Estimated by a model fitted to DFT

| Compound | Functional | Remark | Work of separation [J/m²] |
|---|---|---|---|
| δ-Ni2Si(101) deposited on orthorhombic magnesium tetraboride (100) | ML-predicted r2SCAN+rVV10 | this method failed a lab check: work of separation | 2.39 |
| C2/c Cu6Sn5(001) on Pm-3m NbIr3(100) | ML-predicted r2SCAN+rVV10 | - | 3.92 |
| Y(0001) on B-ended ScB2(11−21) (aluminium diboride structure) | ML-predicted r2SCAN+rVV10 | this method has passed no lab check, and failed one on pairs that react | 3.85 |
| 4H-CdBr2(0001) [4H polytype] deposited on cubic zinc selenide (110) | ML-predicted r2SCAN+rVV10 | - | 0.18 |
| fcc platinum(111) deposited on orthorhombic Ta3S2(010) | ML-predicted r2SCAN+rVV10 | - | 1.46 |
| Mg(0001) on BaO-ended BaSnO3(001) (cubic perovskite structure) | ML-predicted r2SCAN+rVV10 | this method failed a lab check: a work of adhesion's change between two substrates | 0.69 |
| pyrite-type ruthenium diselenide (100) deposited on rhombohedral NaRhO2(10-14) | ML-predicted r2SCAN+rVV10 | - | 1.06 |
| cubic trimolybdenum silicide (100) deposited on fcc silver(110) | ML-predicted r2SCAN+rVV10 | - | 2.57 |
| Fddd BaAu2P4(001) on F-43m HoNiSb(110) | ML-predicted r2SCAN+rVV10 | - | 1.93 |
| Fd-3m Bi2Ir2O7(111) on Fm-3m Ag(111) | ML-predicted r2SCAN+rVV10 | - | 1.43 |
| tetragonal Nb4N5(100) deposited on hcp osmium(10-10) | ML-predicted r2SCAN+rVV10 | - | 3.43 |
| P63/mmc Ti2GaC(0001) on Pnnm CaBr2(110) | ML-predicted r2SCAN+rVV10 | this method failed a lab check: work of separation | 0.93 |
| tetragonal platinum(II) sulfide (101) deposited on monoclinic indium tantalate (010) | ML-predicted r2SCAN+rVV10 | - | 0.81 |
| fcc gold(100) deposited on trigonal IrGe4(10-11) | ML-predicted r2SCAN+rVV10 | - | 1.93 |
| Fm-3m DyH2(110) on P3121 GeO2(10-11) | ML-predicted r2SCAN+rVV10 | this method failed a lab check: work of separation | 2.55 |
| rhombohedral SrSn2As2(0001) deposited on bcc sodium(110) | ML-predicted r2SCAN+rVV10 | - | 0.62 |